Approximate values from a learned model for materials that may not exist

CdZnGa4Se4S4 (P-42m), F_Se center | ML-r2SCAN with HSE06 band edges (remark: further charges may be stable) | transition level above valence band (+1/0): 1.79 eV
Ba(IO3)2 (C2/c) | ML-r²SCAN | electronic permittivity by r2SCAN: 3.38
In5Sn2Ge4AsP4 (Pmn21), (110) surface | ML-r2SCAN+rVV10 | surface energy: 0.82 J/m²
Ru(0001) on ZnO(11−20) (wurtzite structure) | ML-r2SCAN+rVV10 with HSE06 band edges | electron barrier: 0.18 eV
amorphous Ti45Bi36C19 oxide | ML-r2SCAN with HSE06's shift (remark: a learned potential made the glass; this method failed a lab check) | predicted Tauc gap: 3.77 eV
rhombohedral Ba3P2O8 (0001)/rhombohedral Cs2O (0001) stack | ML-r2SCAN+rVV10 with HSE06 band edges | valence offset (film less substrate): -2.54 eV
ZrNi2Ga on BP(110) | ML-r2SCAN with HSE06 band edges (remark: this method failed a lab check) | electron barrier: 1.41 eV
Ba4Sr2LaAgHf8O24 (Pm), temperature: 300 | ML-r²SCAN | mean lattice thermal conductivity with one isotope of each element at 300 K by the Boltzmann equation in r2SCAN: 1.85 W/(m K)
Sc3Nb3F20 (P1) | ML-r²SCAN | mean lattice thermal conductivity with one isotope of each element at 300 K by the Boltzmann equation in r2SCAN: 1.50 W/(m K)
amorphous Si0.88Al0.12O1.689N0.167 | ML-r²SCAN (remark: a learned potential made the glass) | formation energy: -2.72 eV/atom
RbKPtC2 (P3m1) | ML-r²SCAN | shear modulus: 18.8 GPa
cubic InAs (110)/cubic GaAs (110) stack | ML-r2SCAN+rVV10 with HSE06 band edges | valence offset (film less substrate): -0.12 eV
TiSnO4 (Cmcm) | ML-r²SCAN | bulk modulus: 129 GPa
Pr5Si2O8(SeO3)3F (P-1), As on O's site | ML-r2SCAN with HSE06 band edges (remark: further charges may be stable; 4f levels left out) | transition level above valence band (+1/0): 2.45 eV
Ba7SrY2Sn2S13 (Pnnm) | ML-r2SCAN+rVV10 (remark: without LO-TO splitting) | highest zone-center phonon frequency: 304 cm⁻¹
Hf4AlSi4 (C2/m), neutral V_Si center, Si-rich limit | ML-r²SCAN | formation energy: 1.96 eV
cubic YRh2 (110) contact to orthorhombic La4O4Se3 (110) | ML-r2SCAN+rVV10 with HSE06 band edges (remark: this method failed a lab check) | electron barrier: 0.48 eV
Ga3Al on amorphous HfO2 | ML-r²SCAN (remark: a learned potential made the glass) | unrelaxed work of separation: 1.46 J/m²
MnPdP (P-62m) | ML-PBEsol | resistivity at 300 K: 81 μΩ cm
HoO(NO3) (P1), Ho migration by the vacancy mechanism, charge: 2, path: the easiest | ML-r2SCAN on a learned potential's paths | migration barrier: 2.37 eV
GeZn2Te4 (Pnma) | ML-r²SCAN | mean lattice thermal conductivity with one isotope of each element at 300 K by the Boltzmann equation in r2SCAN: 3.05 W/(m K)
amorphous As4Te85Fe11 | ML-r2SCAN+rVV10 (remark: a learned potential made the glass) | Young's modulus: 20.5 GPa
LuAlCO (P63mc), (11-20) slab | ML-r2SCAN+rVV10 | surface energy: 2.17 J/m²
TiPd3Au (P-1) | ML-r²SCAN | shear modulus: 54 GPa